A fitted model's guesses

We ran ML-r2SCAN on KSc₅Ag₂ intermetallic (Immm, No. 71) and found that its shear wave velocity is 2.32 km s⁻¹.

When a neutral phosphorus vacancy (V_P) in Ca₂K₂SbP (P4mm, No. 99) (P-rich) is calculated with ML-r2SCAN+rVV10, the formation energy before relaxation is 4.08 eV.

When ZrMnMg₁₁ intermetallic (C2/m, No. 12) is calculated with ML-r2SCAN, the θ_Debye is 452 K.

When nickel tantalum selenide (NiTa₈Se₈) (P312, No. 149) is calculated with ML-r2SCAN, the reflectance at a wavelength of 633 nm is 43.6 %.

We ran ML-r2SCAN+rVV10 on P-6m2 TaN (10-10) on top of Fm-3m KCl (100) and found that its minimum interfacial distance is 3.11 Å.

We ran ML-r2SCAN on Bi₃Ni₆CuLi₂N₆ (I4mm, No. 107) and found that its lowest energy among non-FM spin configurations, referenced to FM is -3 meV per magnetic atom.

We ran ML-r2SCAN on bismuth zinc arsenide (Bi₆Zn₅As) (Immm, No. 71) and found that its longitudinal acoustic velocity is 2.85 km s⁻¹.

When amorphous Bi53B47 oxide is calculated with ML-r2SCAN+rVV10 (remark: a learned potential made the glass), the average bond length d_avg is 2.038 Å.

We ran ML-r2SCAN on calcium copper iridium nitride (Ca₂CuIrN₂) (Pmmm, No. 47) and found that its total DOS at the Fermi energy is 0.265 per eV per atom.

When RbNbV4Cu2O11 (P63mc) (at 300 K) is calculated with ML-r2SCAN+U, the anharmonic linewidth/frequency (heat-capacity-weighted, %) is 3.02.

We ran ML-r2SCAN+rVV10 on copper mercury bromide (Cu₂HgBr₄) (I-42m, No. 121) and found that its in-plane (ab) hole effective mass is 2.04 m_e.

When Fe3Li (Cmmm) is calculated with ML-r2SCAN, the mean atomic volume is 11.8 Å3/atom.

When YNi₃Zn₄ intermetallic (P4/mmm, No. 123) is calculated with ML-r2SCAN, the plasmonic figure of merit −ε′/ε″ at 633 nm is 0.68.

When LaNi₃Al₉ intermetallic (R32, No. 155) is calculated with ML-r2SCAN, the RMS Fermi velocity is 6.05 ×10⁵ m/s.

When magnesium manganese germanide (Mg₆MnGe₂) (P-62m, No. 189) is calculated with ML-r2SCAN, the Pugh's ductility index (B/G) is 1.56.

We ran ML-DD-r2SCANH with spin-orbit coupling on strontium yttrium copper sulfide (SrYCuS₃) (Cmcm, No. 63) and found that its DD-r2SCANH minimum direct gap minus fundamental gap is 0.215 eV.

When mercury zirconium cerium oxide (Hg₄ZrCeO₈) (C2/m, No. 12) is calculated with ML-r2SCAN, the A^U is 4.7.

We ran ML-r2SCAN on Mg2Sc2Rh3 (R-3m) and found that its RMS Fermi velocity is 4.97 ×10⁵ m/s.

We ran ML-r2SCAN on Y3Ni3Ga (C2/m) and found that its D(EF) is 0.74 per eV per atom.

We ran ML-r2SCAN on cesium sodium hafnium fluoride (CsNaHfF₆) (P-31c, No. 163) and found that its vibrational free energy at 50 K is 40.8 meV per atom.

We ran ML-r2SCAN on Zr5Zn2GaN2 (P-6m2) and found that its magnetization M is 0.001 Bohr magnetons per atom.

When yttrium cobalt carbide (Y₂₉CoC₃₆) (Pbam, No. 55) is calculated with ML-r2SCAN, the absorption cross section per particle volume (C_abs/V) for a small sphere immersed in water, 700 to 1350 nm is 8.33 μm²/μm³.

When WMg₂Sr₄TeO₁₂ (P-1, No. 2) is calculated with ML-r2SCAN+rVV10, the longitudinal acoustic velocity is 6.18 km s⁻¹.

We ran ML-HSE06 on GaOF (Pmn2₁, No. 31) and found that its bandgap calculated with spin–orbit coupling (SOC) is 4.62 eV.